# Neural-network predictions for possibly hypothetical materials

Task: estimate the ML-r2SCAN+rVV10 result for LaZn₃Sc [I4mm, #107].
Answer: modulus of elasticity in shear 29.8 GPa

Task: estimate the ML-r2SCAN result for TiWO₅ [Cm, #8].
Answer: modulus of elasticity in shear 59 GPa

Q: What does ML-r2SCAN give for RhIr₂Ga₃ [F4̄3m, #216]?
A: The modulus of elasticity in shear is 71 GPa.

Task: estimate the ML-r2SCAN result for ScMg₅Ga₂ [Immm, #71].
Answer: modulus of elasticity in shear 30.6 GPa

Q: What does ML-r2SCAN give for Sr₆Y₉S₃N₁₁ [P4₂nm, #102]?
A: The modulus of elasticity in shear is 60 GPa.

Task: estimate the ML-r2SCAN result for Sr₂Cr₂Pd₆F₁₉ [F4̄3m, #216].
Answer: modulus of elasticity in shear 17.0 GPa

Task: estimate the ML-r2SCAN result for LaNiZn [P-62m].
Answer: modulus of elasticity in shear 23.8 GPa

Task: estimate the ML-r2SCAN+rVV10 result for LiGeO₂F [Pnma, #62].
Answer: modulus of elasticity in shear 105 GPa

Q: What does ML-r2SCAN give for CaSc₂Ge₂ [P4/mmm, #123]?
A: The modulus of elasticity in shear is 41.1 GPa.

Q: What does ML-r2SCAN+rVV10 give for CsCu₂Bi [P3̄m1, #164]?
A: The modulus of elasticity in shear is 10.8 GPa.

Q: What does ML-r2SCAN+rVV10 give for SbAsTe2Se [P3m1]?
A: The modulus of elasticity in shear is 20.4 GPa.

Q: What does ML-r2SCAN+U give for NiSnV4O12 [P3m1]?
A: The modulus of elasticity in shear is 31.4 GPa.

Task: estimate the ML-r2SCAN+rVV10 result for CdZnGa₃As₃S₂ [Cm, #8].
Answer: modulus of elasticity in shear 36.9 GPa

Q: What does ML-r2SCAN give for Mg₇In₁₆Rh₉Au₇ [P3m1, #156]?
A: The modulus of elasticity in shear is 35.6 GPa.

Q: What does ML-r2SCAN+rVV10 give for K₄ZnBi₂ [C222₁, #20]?
A: The modulus of elasticity in shear is 6.6 GPa.

Task: estimate the ML-r2SCAN result for Hf₃ZrCu₈O₁₆ [P2, #3].
Answer: modulus of elasticity in shear 65 GPa

Q: What does ML-r2SCAN give for KTi24C21Sb6 [P-31m]?
A: The modulus of elasticity in shear is 58 GPa.

Task: estimate the ML-r2SCAN+U result for CaCdFeGaO₅ [I4̄, #82].
Answer: modulus of elasticity in shear 34.8 GPa

Task: estimate the ML-PBEsol result for Pd₅SnP [P4/mmm, #123].
Answer: modulus of elasticity in shear 51 GPa

Task: estimate the ML-r2SCAN result for Ca2Th2Ge3 [I213].
Answer: modulus of elasticity in shear 32.7 GPa

Q: What does ML-r2SCAN+rVV10 give for Sr₃Ca₃Te₂O₁₂ [P3m1, #156]?
A: The modulus of elasticity in shear is 56 GPa.

Task: estimate the ML-r2SCAN result for GdYZrO₅ [P1̄, #2].
Answer: modulus of elasticity in shear 68 GPa

Task: estimate the ML-r2SCAN result for Mn9Si7Ir7 [Immm].
Answer: modulus of elasticity in shear 81 GPa

Q: What does ML-r2SCAN give for Zr₁₃S₂₄ [P1̄, #2]?
A: The modulus of elasticity in shear is 27.5 GPa.